Properties predicted by machine learning for real and hypothetical materials (not calculations):

Task: estimate the ML-r2SCAN result for the (110) surface plane of Ac-Sn compound AcSn3 [Cmcm].
Answer: work function 3.73 eV